Estimated by a model fitted to DFT

We ran surrogate r2SCAN+rVV10 on the tetragonal K2PdCl4 (111)/rhombohedral RbYS2 (10-11) interface and found that its ideal work of separation is 0.61 J/m2.
When the orthorhombic V6Si5 (010)/body-centered tetragonal In (101) interface is calculated with surrogate r2SCAN+rVV10, the ideal work of separation is 2.02 J/m2.
When the α-Pt2Si (100)/cubic BaO (100) interface is calculated with surrogate r2SCAN+rVV10 (remark: this method failed a lab check: work of separation), the ideal work of separation is 0.94 J/m2.
When the body-centered tetragonal In (001)/hcp Tl (10-11) interface is calculated with surrogate r2SCAN+rVV10, the ideal work of separation is 0.91 J/m2.
We ran surrogate r2SCAN+rVV10 on the cubic HfB12 (110)/trigonal Ti2O (0001) interface and found that its ideal work of separation is 6.09 J/m2.
When P63/mmc Mo2GaC(10-10) on P63/mmc Ti2GaN(10-10) is calculated with surrogate r2SCAN+rVV10, the ideal work of separation is 4.04 J/m2.
When P6/mmm TaB2(0001) on P63/mmc WS2(0001) is calculated with surrogate r2SCAN+rVV10 (remark: this method failed a lab check: work of separation), the ideal work of separation is 2.14 J/m2.
When the rhombohedral Sr2NI (0001)/cubic Lu2Ti2O7 (110) interface is calculated with surrogate r2SCAN+rVV10, the ideal work of separation is 0.2 J/m2.
We ran surrogate r2SCAN+rVV10 on the tetragonal V3B2 (100)/hexagonal MgB2 (10-11) interface and found that its ideal work of separation is 4.16 J/m2.
We ran surrogate r2SCAN+rVV10 on the orthorhombic ScSi (010)/hexagonal Tm (0001) interface and found that its ideal work of separation is 2.27 J/m2.
We ran surrogate r2SCAN+rVV10 on P63/mmc Zr2InN(0001) on Imma Ca3GeO(011) (remark: this method failed a lab check: work of separation) and found that its ideal work of separation is 2.74 J/m2.
We ran surrogate r2SCAN+rVV10 on the orthorhombic CrB (010)/C15 ScNi2 (111) interface and found that its ideal work of separation is 4.98 J/m2.
When the cubic MgAg (111)/cubic ScPd3 (100) interface is calculated with surrogate r2SCAN+rVV10, the ideal work of separation is 2.94 J/m2.
We ran surrogate r2SCAN+rVV10 on the rhombohedral Ti5Al2C3 (0001)/tetragonal Co2B (110) interface and found that its ideal work of separation is 5.03 J/m2.
We ran surrogate r2SCAN+rVV10 on the fcc Al (110)/rhombohedral RbLaSe2 (10-14) interface (remark: this method failed a lab check: work of separation) and found that its ideal work of separation is 0.5 J/m2.
When the hexagonal Nb2AlC (0001)/half-Heusler TmNiSb (110) interface is calculated with surrogate r2SCAN+rVV10 (remark: this method failed a lab check: work of separation), the ideal work of separation is 3.28 J/m2.
When the tetragonal CuAu (001)/CaCu5-type YCo5 (10-10) interface is calculated with surrogate r2SCAN+rVV10, the ideal work of separation is 3.77 J/m2.
When Pm-3m CsAu(100) on Fm-3m NaBr(110) is calculated with surrogate r2SCAN+rVV10, the ideal work of separation is 0.39 J/m2.
We ran surrogate r2SCAN+rVV10 on the CsCl-type YbIn (111)/post-perovskite CaPtO3 (001) interface (remark: this method failed a lab check: work of separation) and found that its ideal work of separation is 3.16 J/m2.
When the Al (111)/WO2 (100) interface is calculated with surrogate r2SCAN+rVV10 (remark: this method has passed no lab check, and failed one on pairs that react), the ideal work of separation is 1.7 J/m2.
When the tetragonal CoPt (001)/B2 VTc (110) interface is calculated with surrogate r2SCAN+rVV10, the ideal work of separation is 5.04 J/m2.
We ran surrogate r2SCAN+rVV10 on the hexagonal MnSb (10-10)/L12 Ni3Si (100) interface and found that its ideal work of separation is 2.89 J/m2.
When the hexagonal Hf (0001)/rhombohedral RbNdS2 (10-14) interface is calculated with surrogate r2SCAN+rVV10 (remark: this method failed a lab check: work of separation), the ideal work of separation is 1.24 J/m2.
When the bcc W (110)/orthorhombic perovskite NaMgF3 (010) interface is calculated with surrogate r2SCAN+rVV10 (remark: this method failed a lab check: work of separation), the ideal work of separation is 0.81 J/m2.
We ran surrogate r2SCAN+rVV10 on the cubic HfW2 (110)/rock-salt NdTe (100) interface and found that its ideal work of separation is 2.38 J/m2.
We ran surrogate r2SCAN+rVV10 on the monoclinic MgV2O6 (10-1)/c-BN (110) interface and found that its ideal work of separation is 0.93 J/m2.
We ran surrogate r2SCAN+rVV10 on Pnnm PtGe2(101) on Fddd Sc2Se3(001) (remark: this method failed a lab check: work of separation) and found that its ideal work of separation is 0.87 J/m2.
When the fcc Al (100)/cubic ZnSe (110) interface is calculated with surrogate r2SCAN+rVV10 (remark: this method failed a lab check: work of separation), the ideal work of separation is 0.7 J/m2.
When Im-3m Nb(110) on Pnma K2SO4(001) is calculated with surrogate r2SCAN+rVV10 (remark: this method failed a lab check: work of separation), the ideal work of separation is 0.48 J/m2.
We ran surrogate r2SCAN+rVV10 on P63/mmc Li3P(0001) on P4/mbm KAlF4(001) and found that its ideal work of separation is 0.56 J/m2.
We ran surrogate r2SCAN+rVV10 on C2/m CuAl(11-2) on P4/nmm BaHCl(101) (remark: this method failed a lab check: work of separation) and found that its ideal work of separation is 0.73 J/m2.
When the tetragonal V8N (100)/cubic InP (110) interface is calculated with surrogate r2SCAN+rVV10 (remark: this method failed a lab check: work of separation), the ideal work of separation is 3.27 J/m2.